- Sb(0001)/LaInO$_3$(100) interface: ML-r2SCAN+rVV10 (remark: this method failed a lab check) work of separation W$_{sep}$ 0.5 J m-2